Machine-learning estimates, not calculations

According to ML-estimated r²SCAN+rVV10, R-3m RbTmO2(10-14) on P-3m1 Nd2O3(01-11) has a work of separation W_sep of 1.3 J/m^2.

At the ML-estimated r²SCAN+rVV10 level, I4/mmm NbPd3(001) on Fm-3m NdTe(100) shows a work of separation W_sep of 2.3 J/m^2.

At the ML-estimated r²SCAN+rVV10 level, monoclinic MoO₂(101̄) covered by VRh₃(110) shows a work of separation W_sep of 2.9 J/m^2.

According to ML-estimated r²SCAN+rVV10, P-6m2 WC(10-11) on Fm-3m K2O(111) (remark: this method failed a lab check: work of separation) has a work of separation W_sep of 0.6 J/m^2.

According to ML-estimated r²SCAN+rVV10, Pm-3m LuPd(110) on I41/amd Zr9S2(001) has a work of separation W_sep of 2.8 J/m^2.

According to ML-estimated r²SCAN+rVV10, Ti₃SiC₂(0001) covered by DyH₂(111) has a work of separation W_sep of 2.9 J/m^2.

According to ML-estimated r²SCAN+rVV10, PtAs₂(110) covered by Ir₃Ge₇(110) (remark: this method failed a lab check: work of separation) has a work of separation W_sep of 2.2 J/m^2.

At the ML-estimated r²SCAN+rVV10 level, Sb(0001) on a La-ended La₂SiO₅(010) (X1 oxyorthosilicate type) substrate (remark: this method failed a lab check: a work of adhesion's change between two substrates) shows a work of separation W_sep of 0.4 J/m^2.